ML estimates for real and hypothetical materials (not simulated directly).

Formula; Symmetry; Theory; Electron effective mass m* [m_e]
BiPaGe2O8; I-4m2; ML-r2SCAN; 22
C18H18Cl2F4N2Pd; P-1; ML-r2SCAN+rVV10; 11
FeAg2H35C31N5; Pc; ML-r2SCAN+rVV10; 6
Sr4Ga6O12S; I-43m; ML-r2SCAN; 0.4